Properties predicted by machine learning for real and hypothetical materials

We ran ML-r2SCAN+rVV10 on Ta0.5Zr0.26P0.18La0.06O2.31 glass (remark: a learned potential made the glass) and found that its Young's modulus is 85 GPa.
When Au5Sn3 (space group P3) is calculated with ML-DFT (r2SCAN), the plasma frequency ω_p is 4.85 eV.